Calculated results with some random noise added

With approximate HSE06, we obtain for the S_O-N_i pair in monoclinic HfO2 (remark: S_O–N_i(+1) can rearrange into a lower defect; S_O–N_i(-1) can rearrange into a lower defect; S_O–N_i can rearrange into a lower defect; a level of S_O–N_i may be missing) a ε(+1/-1) − E_V of 3.49 eV.

Calculations on a single Be atom replacing Si adjacent to Sc substituting for Si in 4H-SiC (space group P63mc) with approximate HSE06 (remark: Be_Si–Sc_Si can rearrange into a lower defect) yield a complex binding energy for total charge 0 of 1.09 eV.